Surrogate-model predictions

We ran surrogate r2SCAN+rVV10 on tetragonal Cu₂CdSiTe₄(001) with a cubic niobium(100) overlayer (remark: this method failed a lab check: work of separation) and found that its work of separation (WoS) is 2.25 J/m2.
When cubic lanthanum oxide (110) with an orthorhombic Bi₂Al₄O₉(100) overlayer is calculated with surrogate r2SCAN+rVV10, the work of separation (WoS) is 1.23 J/m2.
We ran surrogate r2SCAN+rVV10 on lanthanum(111) on a C-terminated Ti₃AlC(001) substrate (remark: this method has passed no lab check, and failed one on pairs that react) and found that its interfacial cleavage energy is 2.3 J/m2.
When cubic Ti₃AlC(110) with a hexagonal Zr₅Al₃C(101̄0) overlayer is calculated with surrogate r2SCAN+rVV10, the work of separation (WoS) is 3.53 J/m2.
We ran surrogate r2SCAN+rVV10 on tetragonal tungsten trioxide (001) with an orthorhombic nickel germanide (001) overlayer (remark: this method failed a lab check: work of separation) and found that its work of separation (WoS) is 0.72 J/m2.
We ran surrogate r2SCAN+rVV10 on hexagonal sodium antimonide (101̄0) with a cubic silver(111) overlayer (remark: this method failed a lab check: work of separation) and found that its work of separation (WoS) is 0.71 J/m2.
When I4/mmm Sr2TiO4(001) on P-4m2 AlGaAs2(112) [zincblende (110)] is calculated with surrogate r2SCAN+rVV10, the work of separation (WoS) is 0.78 J/m2.
When titanium aluminide (101) on a lithium oxide (110) substrate is calculated with surrogate r2SCAN+rVV10 (remark: this method failed a lab check: a work of adhesion's change between two substrates), the interfacial cleavage energy is 1.39 J/m2.
When Cmc21 Ca3Ti2O7(110) on Pcca BiGaO3(010) is calculated with surrogate r2SCAN+rVV10, the work of separation (WoS) is 0.89 J/m2.
When Pm-3m Cu3Au(110) on Cmce Bi2TeO6(010) is calculated with surrogate r2SCAN+rVV10 (remark: this method failed a lab check: work of separation), the work of separation (WoS) is 1.62 J/m2.
When CuZn(110) on a lead(II) oxide (001) substrate is calculated with surrogate r2SCAN+rVV10 (remark: this method failed a lab check: a work of adhesion's change between two substrates), the interfacial cleavage energy is 0.53 J/m2.
When cubic potassium magnesium hydride (110) with a hexagonal Sc₅Ge₃(101̄0) overlayer is calculated with surrogate r2SCAN+rVV10 (remark: this method failed a lab check: work of separation), the work of separation (WoS) is 1.84 J/m2.